Estimated by a model fitted to DFT

Task: estimate the estimated r²SCAN+rVV10 result for Al-terminated 211 MAX-structured V2AlC(0001) with a Sr(001) overlayer (remark: this method has passed no lab check, and failed one on pairs that react).
Answer: reversible work per unit area to separate the interface into two free surfaces 1.41 J/m2

Q: What does estimated r²SCAN+rVV10 give for P6/mmm YB2(10-11)/Pmn21 Cu2MgSiS4(010) (remark: this method failed a lab check: work of separation)?
A: The work per unit area to separate the interface into two free surfaces is 1.42 J/m2.

Task: estimate the estimated r²SCAN+rVV10 result for Y-terminated aluminium diboride-structured YB2(0001) with a Ba(110) overlayer (remark: this method has passed no lab check, and failed one on pairs that react).
Answer: reversible work per unit area to separate the interface into two free surfaces 1.14 J/m2

Task: estimate the estimated r²SCAN+rVV10 result for niobium monoxide-structured NbO(110) with a Sb(0001) overlayer (remark: this method has passed no lab check, and failed one on pairs that react).
Answer: reversible work per unit area to separate the interface into two free surfaces 1.8 J/m2

Q: What does estimated r²SCAN+rVV10 give for R-3c TeO3(0001)/P4/nmm LiOH(001)?
A: The work per unit area to separate the interface into two free surfaces is 0.48 J/m2.

Q: What does estimated r²SCAN+rVV10 give for Cmcm V2B3(010)/P4/mbm Mo3B2(100)?
A: The work per unit area to separate the interface into two free surfaces is 5.83 J/m2.

Q: What does estimated r²SCAN+rVV10 give for P63/mmc Cr2AlC(0001)/Pmmn RuB2(001)?
A: The work per unit area to separate the interface into two free surfaces is 4.14 J/m2.

Task: estimate the estimated r²SCAN+rVV10 result for P63/mmc WSe2(0001)/Pnma LaYO3(100).
Answer: work per unit area to separate the interface into two free surfaces 0.43 J/m2

Q: What does estimated r²SCAN+rVV10 give for Fm-3m CaO(100)/Pbcn Rh2O3(100)?
A: The work per unit area to separate the interface into two free surfaces is 1.19 J/m2.

Q: What does estimated r²SCAN+rVV10 give for P4/nmm LaSF(101)/R-3m SrCN2(01-12)?
A: The work per unit area to separate the interface into two free surfaces is 0.97 J/m2.

Task: estimate the estimated r²SCAN+rVV10 result for Ibam Ti6Ge5(010) on Fm-3m ThN(100).
Answer: work per unit area to separate the interface into two free surfaces 2.15 J/m2

Q: What does estimated r²SCAN+rVV10 give for P4/mmm FePd(001)/Cmcm NbB(111)?
A: The work per unit area to separate the interface into two free surfaces is 4.72 J/m2.

Q: What does estimated r²SCAN+rVV10 give for R-3m B13C2(01-12)/Fm-3m Ir(100)?
A: The work per unit area to separate the interface into two free surfaces is 5.59 J/m2.

Q: What does estimated r²SCAN+rVV10 give for P-3m1 HfTe2(0001)/Fm-3m Cu(100)?
A: The work per unit area to separate the interface into two free surfaces is 1.07 J/m2.

Task: estimate the estimated r²SCAN+rVV10 result for F-43m AlP(110) on R-3m GaGeTe(0001).
Answer: work per unit area to separate the interface into two free surfaces 0.21 J/m2

Q: What does estimated r²SCAN+rVV10 give for I-43d Cu15Si4(100)/P-6m2 MoP(10-10)?
A: The work per unit area to separate the interface into two free surfaces is 2.39 J/m2.

Q: What does estimated r²SCAN+rVV10 give for P63/mmc Ti3AlC2(0001)/Pnnm FeP2(010) (remark: this method failed a lab check: work of separation)?
A: The work per unit area to separate the interface into two free surfaces is 4.2 J/m2.

Task: estimate the estimated r²SCAN+rVV10 result for P6/mmm LaZn5(0001)/Pm-3m TmIn3(100).
Answer: work per unit area to separate the interface into two free surfaces 2.13 J/m2

Task: estimate the estimated r²SCAN+rVV10 result for Im-3m Nb(110)/P42/mnm FeGa3(001) (remark: this method failed a lab check: work of separation).
Answer: work per unit area to separate the interface into two free surfaces 3.5 J/m2

Task: estimate the estimated r²SCAN+rVV10 result for Fe2P-structured Pd2Si(0001) with a Be(0001) overlayer (remark: this method has passed no lab check, and failed one on pairs that react).
Answer: reversible work per unit area to separate the interface into two free surfaces 2.91 J/m2

Q: What does estimated r²SCAN+rVV10 give for I4/mmm VNi3(112)/R-3c Al2O3(0001) (remark: this method failed a lab check: work of separation)?
A: The work per unit area to separate the interface into two free surfaces is 1.97 J/m2.

Q: What does estimated r²SCAN+rVV10 give for Pm-3m HoRh(111)/Fm-3m NaBr(100) (remark: this method failed a lab check: work of separation)?
A: The work per unit area to separate the interface into two free surfaces is 0.66 J/m2.

Task: estimate the estimated r²SCAN+rVV10 result for I-42m Cu2HgGeS4(001)/F-43m CuCl(100).
Answer: work per unit area to separate the interface into two free surfaces 0.98 J/m2

Task: estimate the estimated r²SCAN+rVV10 result for I4/mmm NbPd3(101) on Pm-3m YAg(111).
Answer: work per unit area to separate the interface into two free surfaces 3.37 J/m2

Task: estimate the estimated r²SCAN+rVV10 result for R-3m PtTe(0001)/I-42d AgGaSe2(101) (remark: this method failed a lab check: work of separation).
Answer: work per unit area to separate the interface into two free surfaces 0.4 J/m2

Q: What does estimated r²SCAN+rVV10 give for Pm-3m TbHg(110)/Pnma Ni2Ge(001)?
A: The work per unit area to separate the interface into two free surfaces is 3.49 J/m2.

Task: estimate the estimated r²SCAN+rVV10 result for Pnma SrRuO3(010)/P6/mmm LaCu2(10-11).
Answer: work per unit area to separate the interface into two free surfaces 3.88 J/m2

Task: estimate the estimated r²SCAN+rVV10 result for Fd-3m HfMo2(111)/R-3m PtTe(0001).
Answer: work per unit area to separate the interface into two free surfaces 2.57 J/m2

Q: What does estimated r²SCAN+rVV10 give for I4/mmm Pt2Si(101) on Pm-3m TbHg(110)?
A: The work per unit area to separate the interface into two free surfaces is 2.88 J/m2.

Task: estimate the estimated r²SCAN+rVV10 result for Co2Si-structured Ni2Si(101) with a Pb(001) overlayer (remark: this method has passed no lab check, and failed one on pairs that react).
Answer: reversible work per unit area to separate the interface into two free surfaces 1.75 J/m2

Q: What does estimated r²SCAN+rVV10 give for P63/mmc Co(0001)/Pmmn Cu3Al(021)?
A: The work per unit area to separate the interface into two free surfaces is 3.83 J/m2.

Q: What does estimated r²SCAN+rVV10 give for P63/mcm Mn5Ge3(10-10)/Ia-3 Lu2O3(110) (remark: this method failed a lab check: work of separation)?
A: The work per unit area to separate the interface into two free surfaces is 1.32 J/m2.